Surrogate-model predictions for possibly hypothetical materials (not first-principles results)

- IrSn2 on GaAs(110): ML-r²SCAN interface energy 0.9 J/m²
- RhSi on a 4H-SiC(0001) substrate: ML-r²SCAN interface energy 1.7 J/m²
- Pd$_2$Ge on a BeTe(110) substrate: ML-r²SCAN interface energy 1.1 J/m²
- VRh on a Si(100) substrate, with interfacial Sb: ML-r²SCAN interface energy -0.1 J/m²
- Ta5As4 on Si(110): ML-r²SCAN interface energy 1.2 J/m²
- W$_2$B on a c-BN(110) substrate: ML-r²SCAN interface energy 4.5 J/m²
- V$_3$Si on a Ga$_2$AsSb(001) substrate: ML-r²SCAN interface energy 1.0 J/m²
- AuGa$_2$ on an InAlP$_2$(001) substrate: ML-r²SCAN interface energy 0.6 J/m²
- ZrRu on an InAs(100) substrate: ML-r²SCAN interface energy 0.4 J/m²
- TiB$_2$ on a Si(110) substrate, with interfacial Ti: ML-r²SCAN interface energy 1.2 J/m²
- PtGe2 on Ge(110): ML-r²SCAN interface energy 0.8 J/m²
- LaH2 on Si(111): ML-r²SCAN interface energy 0.0 J/m²